P6/mmm TiB2(0001) on Pnma Ru2Si(010) | ML-r2SCAN+rVV10 | contact potential 0.3 eV
Pm-3m Ti3InN(100) on R-3m PtCoO2(0001) | ML-r2SCAN+rVV10 | contact potential -1.6 eV